Estimates from a network trained on simulations for known or invented materials (not simulated directly)

a NaHf2Ta4Bi2(001) slab (space group #47) was studied in ML-r2SCAN, where its work function equals 2.44 eV. The (0001) surface of La4MgZn2Ga (space group R-3m) was studied in ML-LDA, where its work function equals 3.18 eV.